Surrogate-model predictions

surrogate r2SCAN+rVV10 predicts that R-3m HgIn(11-20) on F-43m ZnSe(110) (remark: this method failed a lab check: work of separation) has a work of separation of 0.57 J/m^2.